Machine-learning estimates, not calculations

When a tetragonal W2B(001)/tetragonal TiGa3(001) junction is calculated with surrogate r²SCAN+rVV10, the work of separation is 5.39 J m⁻².
We ran surrogate r²SCAN+rVV10 on Pbcn V2C(110) on I41/amd Sn(110) and found that its work of separation is 3.74 J m⁻².
We ran surrogate r²SCAN+rVV10 on a hexagonal ZrTe(10-11)/hexagonal BaAg5(11-21) junction and found that its work of separation is 1.68 J m⁻².
When P63/mmc V2AlC(0001) on Pnma TlAgTe(001) is calculated with surrogate r²SCAN+rVV10 (remark: this method failed a lab check: work of separation), the work of separation is 2.28 J m⁻².